Compound & Symmetry & System & Functional & Ionization potential [eV] \\
\hline
Cu$_{2}$Na$_{2}$O$_{11}$Si$_{4}$ (010) surface & No. 2 & from the bulk band edges & ML-DFT (r2SCAN) & 5.5 \\
BeZrN2 & P-3m1 & (10-12) surface, from the bulk band edges & ML-hybrid DFT (HSE06) & 4.9 \\
Fe$_{2}$O$_{12}$OsRuSr$_{2}$ (001) surface & No. 1 & from the bulk band edges & ML-hybrid DFT (HSE06) & 5.1 \\
K$_{4}$O$_{3}$Sn (100) surface & No. 4 & from the bulk band edges & ML-r2SCAN+rVV10 & 2.3 \\